Estimates, from a fitted model

Columns: ML-estimated energy gap [eV]; ML-estimated average atomic volume [Å³]; ML-estimated enthalpy of formation [eV/atom]
FeK<sub>5</sub>SBr<sub>2</sub>O<sub>2</sub> 2.16 26.5 -1.70
PrSr<sub>2</sub>SbO<sub>6</sub> 3.94 14.70 -2.95
RbB2.7Rh0.3GeO7 3.23 12.54 -2.36
Ta<sub>0.05</sub>Nb<sub>0.95</sub>O<sub>2</sub> 0.56 11.70 -2.79
Na4TiTe2O10 3.41 12.31 -1.98
Cs4SrI6 5.37 50.5 -1.85
BiDySeSO 0.59 21.8 -1.81
InHg<sub>4</sub>As<sub>5.41</sub>Br<sub>0.59</sub> 0.62 25.6 -0.09
Cs3NaI4 5.63 45.6 -1.73
MgNaP 1.88 21.4 -0.77
PrHSe 1.87 18.88 -1.62
BaNi<sub>0.06</sub>O<sub>0.94</sub> 3.12 21.2 -2.72
Tl<sub>5.6</sub>Cu<sub>1.4</sub>S<sub>4</sub> (No. 62) 0.91 25.5 -0.33
Ag<sub>2</sub>SnEuS<sub>4</sub> 1.87 23.4 -0.89
Rb<sub>2</sub>SeBr<sub>6</sub> 2.05 32.4 -1.03
CoMn2O5 1.23 10.26 -1.76